Rough figures, taken from calculations and perturbed at random

Calculations on a complex of lithium replacing a gallium atom and sulfur substituting for oxygen in β-Ga2O3 in C2/m with approximate HSE06 yield a position of the +2/0 level above the VBM of 2.34 eV.
With approximate HSE06, we obtain for the Y_Al-N_i complex in wurtzite AlN a -1/-3 level, VBM-referenced of 5.51 eV.
Calculations on Ga on Hf's site next to Mg on Hf's site in Hf0.5Zr0.5O2 in hafnia's polar orthorhombic form, with Hf and Zr in alternate (001) planes with approximate HSE06 (remark: the host may rearrange around Ga_Hf–Mg_Hf(-1)) yield a -1/-3 ionization level above the VBM of 1.54 eV.
Calculations on the C_i defect and Mg at a site normally held by C on neighbouring sites in diamond with approximate HSE06 (remark: Mg_C–C_i(+1) has rearranged away from the named sites) yield a +1/-1 level relative to the VBM of 2.91 eV.
Calculations on the nearest-neighbour configuration of substitutional B on the Si site and the C_i defect in silicon with approximate HSE06 yield a ε(0/-1) above the valence band maximum of 1.01 eV.
Calculations on a H atom at an interstitial site beside C on the Si site in 4H-SiC with approximate HSE06 yield a position of the +1/0 level above the VBM of 1.48 eV.
Calculations on the first-neighbour pair formed by the O-on-N substitution and one O atom in place of a host N atom in beta-Si3N4 in P63/m with approximate HSE06 (remark: the host may rearrange around O_N–O_N(-2); some electrons of O_N–O_N(-3) may be the host's own) yield a transition level for -2/-3 relative to the VBM of 5.96 eV.
Calculations on the Sn_Hf-F_i pair in monoclinic HfO2 with approximate HSE06 (remark: Sn_Hf–F_i can rearrange into a lower defect) yield a transition level above valence band (-1/-3) of 4.67 eV.
Calculations on the Li-on-Zn substitution next to the Li_Zn substitutional defect in crystalline InGaZnO4, with Ga and Zn ordered in rows with approximate HSE06 (remark: the host may rearrange around Li_Zn–Li_Zn(0)) yield an energy of the 0/-1 transition above the valence band top of 0.83 eV.
Calculations on B substituting for Si paired with the Ge vacancy in SiGe, ordered as zinc blende (the real alloy is random) with approximate HSE06 (remark: B_Si–v_Ge(+1) can rearrange into a lower defect; B_Si–v_Ge(0) can rearrange into a lower defect; at or just beyond a band edge in HSE06) yield a +1/0 charge-state transition energy above the VBM of 0.2 eV.
With approximate HSE06, we obtain for carbon at an oxygen site next to an extra, interstitial copper atom in α-quartz SiO2 (remark: the host may rearrange around C_O–Cu_i(-3); C_O–Cu_i(-3) may not be converged) a ε(-1/-3) − E_V of 6.78 eV.
Calculations on a complex of N at a B site and substitutional N on the B sublattice in h-BN with approximate HSE06 (remark: the host may rearrange around N_B–N_B(-1)) yield a transition level above valence band (0/-1) of 4.58 eV.
With approximate HSE06, we obtain for a complex of a C_N substitution and the N vacancy in Si2N2O in Cmc21 (remark: C_N–v_N(+1) can rearrange into a lower defect; C_N–v_N can rearrange into a lower defect) a transition level for +2/+1 relative to the VBM of 0.77 eV.
Calculations on a nearest-neighbor pair of Si replacing a Zn atom and F replacing an O atom in wurtzite ZnO in P63mc with approximate HSE06 (remark: F_O–Si_Zn(+1) has rearranged away from the named sites; at or just beyond a band edge in HSE06) yield a +3/+1 level, VBM-referenced of 2.91 eV.
Calculations on Y on Zr's site next to a vacancy of O in monoclinic ZrO2 with approximate HSE06 (remark: at or just beyond a band edge in HSE06) yield a ε(-1/-2) above the valence band maximum of 5.44 eV.
With approximate HSE06, we obtain for the Ga_Al-Mg_Al complex in θ-Al2O3 in C2/m a transition level above valence band (0/-1) of 1.04 eV.